Estimated by a model fitted to DFT

β-Si3N4, Ge_Si-Li_Si pair by ML-HSE06 (remark: shallow levels aren't counted) -> thermodynamic -1/-2 level above the valence band 2 eV
monoclinic Ga2O3, Ga vacancy directly beside a single Mo atom replacing Ga by estimated HSE06 (remark: shallow levels aren't counted) -> transition level above valence band (+2/+1) 0.95 eV
4H-SiC in P63mc, Cd on Si's site next to a vacancy of C by surrogate HSE06 (remark: shallow levels aren't counted) -> location of ε(+1/0) above the valence band edge 0.37 eV
monoclinic HfO2, Al on Hf's site next to As on O's site by ML-predicted HSE06 -> complex binding energy for total charge -2 0.72 eV
monoclinic ZrO2, first-neighbour pair formed by Be substituting for Zr and Be occupying one Zr site by surrogate HSE06 -> pair binding energy at total charge -2 1.17 eV
α-Al2O3 in R-3c, nearest-neighbor pair of a Sn atom occupying an Al site and Cl substituting for O by surrogate HSE06 -> binding energy (positive if they attract) (Cl_O(-1) + Sn_Al(-1) → Cl_O–Sn_Al(-2)) 1.06 eV
α-quartz SiO2, interstitially diffusing N, q = +3 by ML-estimated HSE06 -> migration barrier 1.39 eV
wurtzite GaN in P63mc, Zr substituting for Ga directly beside a single C atom replacing Ga by ML-predicted HSE06 -> binding energy of the +2 complex 0.04 eV